{"formula": "WIr3 on Si(001)", "xc": "ML-r2SCAN with HSE06 band edges", "remark": "this method failed a lab check", "n-type Schottky barrier height [eV]": 0.61}
{"formula": "YSb deposited on c-BN(001)", "xc": "ML-r2SCAN with HSE06 band edges", "remark": "this method failed a lab check", "n-type Schottky barrier height [eV]": 3.61}
{"formula": "Lu5Si3 deposited on Si(111), with segregated S", "xc": "ML-r2SCAN with HSE06 band edges", "remark": "this method failed a lab check", "n-type Schottky barrier height [eV]": 0.27}
{"formula": "Ni3Sn4 on CdS(0001)", "xc": "ML-r2SCAN with HSE06 band edges", "remark": "this method failed a lab check", "n-type Schottky barrier height [eV]": 0.31}